Machine-learning estimates, not calculations

compound  method  remark  work of separation [J/m^2]
CoAl(110)/TaN-terminated tungsten carbide-type TaN(10$\bar{1}$1)  surrogate r²SCAN+rVV10  this method has passed no lab check, and failed one on pairs that react  3.42
hexagonal SrAg$_5$(10$\bar{1}$0) on hexagonal Sm(0001)  surrogate r²SCAN+rVV10  -  2.05
hexagonal Nb$_3$S$_4$(10$\bar{1}$0) on orthorhombic NbB(010)  surrogate r²SCAN+rVV10  -  3.02
rutile RuO$_2$(100) on hexagonal GaS(0001)  surrogate r²SCAN+rVV10  this method failed a lab check: work of separation  0.32
P63/mmc Tb(10-11) on Fm-3m DyH2(111)  surrogate r²SCAN+rVV10  -  1.61
R32 Ni3Se2(10-11) on Fm-3m Co2MnGa(110)  surrogate r²SCAN+rVV10  -  2.06
orthorhombic ScGe$_2$(001) on hexagonal Ti$_3$Se$_4$(10$\bar{1}$0)  surrogate r²SCAN+rVV10  -  1.38
Pd(111)/LaB$_6$(111)  surrogate r²SCAN+rVV10  this method has passed no lab check, and failed one on pairs that react  2.96
K(110)/VSi-terminated V$_3$Si(001)  surrogate r²SCAN+rVV10  this method has passed no lab check, and failed one on pairs that react  1.1
Mg(0001)/baddeleyite-type ZrO$_2$(001)  surrogate r²SCAN+rVV10  this method failed a lab check: a work of adhesion's change between two substrates  1.01
orthorhombic Zr$_3$AlN(001) on tetragonal BaMoO$_4$(101)  surrogate r²SCAN+rVV10  this method failed a lab check: work of separation  1.35
Fm-3m LaSe(100) on I4/m Hf5Te4(110)  surrogate r²SCAN+rVV10  -  0.84